Surrogate-model predictions

ML-predicted r2SCAN+rVV10 predicts that P4/mmm TiAlN2(001) [rock salt (100)] on Im-3m Ta(100) has a work per unit area to separate the interface into two free surfaces of 3.25 J/m2.
ML-predicted r2SCAN+rVV10 predicts that cubic YIr2(110) on top of cubic PbSe(110) (remark: this method failed a lab check: work of separation) has a work per unit area to separate the interface into two free surfaces of 2.21 J/m2.
ML-predicted r2SCAN+rVV10 predicts that Im-3m W(100) on I41md NbP(103) has a work per unit area to separate the interface into two free surfaces of 4.46 J/m2.
ML-predicted r2SCAN+rVV10 predicts that R-3m Sb(0001) on Pm-3m TlCl(100) (remark: this method failed a lab check: work of separation) has a work per unit area to separate the interface into two free surfaces of 0.25 J/m2.
ML-predicted r2SCAN+rVV10 predicts that hexagonal TaSi2(0001) on top of cubic Rb2O(111) (remark: this method failed a lab check: work of separation) has a work per unit area to separate the interface into two free surfaces of 0.6 J/m2.
ML-predicted r2SCAN+rVV10 predicts that Im-3m W(111) on P6/mmm YCo5(0001) has a work per unit area to separate the interface into two free surfaces of 5 J/m2.
ML-predicted r2SCAN+rVV10 gives hexagonal VP(10-10) on top of hexagonal LiO(10-12) (remark: this method failed a lab check: work of separation) a work per unit area to separate the interface into two free surfaces of 2.84 J/m2.
ML-predicted r2SCAN+rVV10 predicts that hexagonal Zr(10-10) on top of orthorhombic W2C(111) has a work per unit area to separate the interface into two free surfaces of 4.8 J/m2.
ML-predicted r2SCAN+rVV10 gives cubic Cu(100) on top of cubic HgF2(100) (remark: this method failed a lab check: work of separation) a work per unit area to separate the interface into two free surfaces of 2.2 J/m2.
ML-predicted r2SCAN+rVV10 gives Pnnm NiSb2(010) on Pnma IrSi(011) a work per unit area to separate the interface into two free surfaces of 1.65 J/m2.
ML-predicted r2SCAN+rVV10 gives R-3m Bi(0001) on R-3 CaSnF6(01-12) (remark: this method failed a lab check: work of separation) a work per unit area to separate the interface into two free surfaces of 0.3 J/m2.
ML-predicted r2SCAN+rVV10 predicts that monoclinic PrCuS2(001) on top of monoclinic SrGeO3(10-1) has a work per unit area to separate the interface into two free surfaces of 0.69 J/m2.